Estimated by a model fitted to DFT

With surrogate HSE06, we obtain for Al on Si's site next to Ba on Si's site in α-quartz SiO2 (P3221) a binding energy of the complex for (Al(Si)–Ba(Si))′ formed from Al(Si)′ + Ba(Si)^× (positive = bound) of 1.11 eV.
Calculations on the Mg(Al)-Y(La) associate in rhombohedral LaAlO3 with ML-estimated HSE06 yield a binding energy of the complex for (Mg(Al)–Y(La))′ formed from Mg(Al)′ + Y(La)^× (positive = bound) of 0.06 eV.
With estimated HSE06, we obtain for La on Zr's site next to interstitial Zr in monoclinic ZrO2 (P21/c) a binding energy of the complex for neutral defects (positive = bound) of 4.4 eV.
Calculations on the I(O)-Mo(Sc) associate in cubic Sc2O3 with ML-predicted HSE06 yield a binding energy of the complex for neutral defects (positive = bound) of 1.49 eV.